Estimated by a model fitted to DFT

3C-CSi, migration of the F_C–V_C pair, q = +1
functional: ML-predicted DFT-HSE06
migration barrier: 4.43 eV

hexagonal BN, migration of the Br_N–V_N pair, q = -1
functional: ML-DFT-HSE06
migration barrier: 5.69 eV

α-Al2O3, Sc_Al-P_O
functional: ML-DFT-HSE06
pair binding energy ((P_O-Sc_Al)^• from P_O^• + Sc_Al^×, > 0 is attractive): 0.43 eV

monoclinic ordered Hf0.5Zr0.5O2 (Pc), La_Hf-Ca_Zr, chemically ordered alloy
functional: ML-estimated DFT-HSE06
pair binding energy ((Ca_Zr-La_Hf)^× from Ca_Zr^× + La_Hf^×, > 0 is attractive): 0.64 eV

α-quartz O2Si (P3221), Fe_i-Li_Si
functional: ML-predicted DFT-HSE06
pair binding energy ((Li_Si-Fe_i)′′ from Li_Si′′′ + Fe_i^•, > 0 is attractive): 3.84 eV

alpha-SnO (P4/nmm), Y on Sn's site next to interstitial Na
functional: ML-DFT-HSE06
pair binding energy (Fermi energy at the conduction band edge, > 0 is attractive): -0.27 eV

hexagonal La2O3, N_O-Ge_La
functional: ML-DFT-HSE06
pair binding energy ((Ge_La-N_O)^•••••• from Ge_La^• + N_O^•••••, > 0 is attractive): 0.94 eV

diamond cubic Si, Pd_Si-Ge_Si
functional: estimated DFT-HSE06
pair binding energy ((Ge_Si-Pd_Si)^•• from Ge_Si^× + Pd_Si^••, > 0 is attractive): 0.04 eV